compound	space group	system	theory	surface formation energy [J m⁻²]
orthorhombic Fe₅Co₁₀Ge₆C₄	Pmmm	(100) slab	ML-r²SCAN	1.56
PbPu2O6	P-31m	(0001) surface	ML-r²SCAN+rVV10	0.49
orthorhombic TaHf₃	Cmcm	(010) slab	ML-r²SCAN	2.06
cubic Ca₁₆Sb₂Ir₇Rh	Fm-3m	(111) slab	ML-r²SCAN	0.71